Surrogate-model predictions

| Formula | Functional | Remark | Result |
|---|---|---|---|
| Pnma Ir2Si(100) deposited on P4/mmm MnAl(001) | surrogate r2SCAN+rVV10 | - | work of separation per unit area 4.72 J/m² |
| P63/mmc C(0001) deposited on F-43m CuI(110) | surrogate r2SCAN+rVV10 | this method failed a lab check: work of separation | work of separation per unit area 0.24 J/m² |
| Pm-3m ScPt3(100) on Pnma Sr3GeO(100) | surrogate r2SCAN+rVV10 | this method failed a lab check: work of separation | work of separation per unit area 2.29 J/m² |
| Fm-3m Rh(100) deposited on Fm-3m NaCl(110) | surrogate r2SCAN+rVV10 | this method failed a lab check: work of separation | work of separation per unit area 0.76 J/m² |
| R32 Ni3S2(10-11) on P63/mmc BN(0001) | surrogate r2SCAN+rVV10 | this method failed a lab check: work of separation | work of separation per unit area 0.37 J/m² |
| Pm-3m NdCd(110) deposited on Pnnm RuAs2(010) | surrogate r2SCAN+rVV10 | this method failed a lab check: work of separation | work of separation per unit area 2.25 J/m² |
| Fm-3m Cu(110) deposited on P-3m1 SnS2(0001) | surrogate r2SCAN+rVV10 | this method failed a lab check: work of separation | work of separation per unit area 1.38 J/m² |
| Pmmn Ag3Sn(001) deposited on Fddd TiSi2(111) | surrogate r2SCAN+rVV10 | - | work of separation per unit area 1.53 J/m² |
| I4/mmm Pt2Si(100) on I4/mmm Y2BiO2(103) | surrogate r2SCAN+rVV10 | - | work of separation per unit area 1.78 J/m² |
| Fd-3m YIr2(111) deposited on Pnma GdAlO3(110) | surrogate r2SCAN+rVV10 | this method failed a lab check: work of separation | work of separation per unit area 2.23 J/m² |
| Fd-3m LuRh2(110) deposited on R-3 SbI3(01-12) | surrogate r2SCAN+rVV10 | this method failed a lab check: work of separation | work of separation per unit area 1.97 J/m² |
| R-3m PtTe(0001) deposited on Pnma GeSe(100) | surrogate r2SCAN+rVV10 | this method failed a lab check: work of separation | work of separation per unit area 0.42 J/m² |
| Pnma Cr3C2(101) deposited on I4/mmm Pt2Si(112) | surrogate r2SCAN+rVV10 | - | work of separation per unit area 3.62 J/m² |
| P-6m2 WC(10-11) on I-42d AgGaS2(110) | surrogate r2SCAN+rVV10 | this method failed a lab check: work of separation | work of separation per unit area 2.25 J/m² |
| Cmcm BaPd(010) deposited on Fm-3m PbS(110) | surrogate r2SCAN+rVV10 | this method failed a lab check: work of separation | work of separation per unit area 1.01 J/m² |
| Fm-3m Pt(110) deposited on R-3 MnTiO3(01-12) | surrogate r2SCAN+rVV10 | this method failed a lab check: work of separation | work of separation per unit area 1.71 J/m² |
| P4/mmm FePd(001) deposited on I41/amd YSi2(001) | surrogate r2SCAN+rVV10 | - | work of separation per unit area 4.56 J/m² |
| Fe(110)/Ta-terminated TaB2(0001) interface | surrogate r2SCAN+rVV10 | this method has passed no lab check, and failed one on pairs that react | interface separation energy 5.12 J/m² |
| F-43m GaP(110) on Pnma GdScO3(100) | surrogate r2SCAN+rVV10 | - | work of separation per unit area 1.52 J/m² |
| Zn(0001)/corundum-structured Ga2O3(11−20) interface | surrogate r2SCAN+rVV10 | this method failed a lab check: a work of adhesion's change between two substrates | interface separation energy 0.67 J/m² |
| P4/mmm MnPt(110) deposited on Im-3m Ta(110) | surrogate r2SCAN+rVV10 | - | work of separation per unit area 4.71 J/m² |
| P-3m1 Cs2PtC2(10-10) deposited on F-43m GaP(100) | surrogate r2SCAN+rVV10 | - | work of separation per unit area 0.51 J/m² |
| Fm-3m Au(110) deposited on P63mc CuI(10-10) | surrogate r2SCAN+rVV10 | this method failed a lab check: work of separation | work of separation per unit area 1.1 J/m² |
| I4/mcm Ni2B(110) deposited on R-3m RbYS2(0001) | surrogate r2SCAN+rVV10 | this method failed a lab check: work of separation | work of separation per unit area 0.45 J/m² |